Machine-learning estimates, not calculations

Q: What does ML-r2SCAN+rVV10 give for CdI2-type PdTe2(0001) covered by tetragonal CuAu(001)?
A: The work of separation is 2 J/m².